Surrogate-model predictions

estimated r2SCAN+rVV10 predicts that Nb3Sn(111) (Pm-3n) deposited on Ir(111) (Fm-3m) has an interfacial work of separation of 4.9 J/m^2.
estimated r2SCAN+rVV10 gives ThRh3(100) (Pm-3m) deposited on VB2(10-12) (P6/mmm) an interfacial work of separation of 5.6 J/m^2.